Values estimated by a neural network for real and hypothetical materials:

When Y2Te4O11 in C2/c is calculated with ML-DFT (r2SCAN), the high-frequency dielectric constant is 4.38.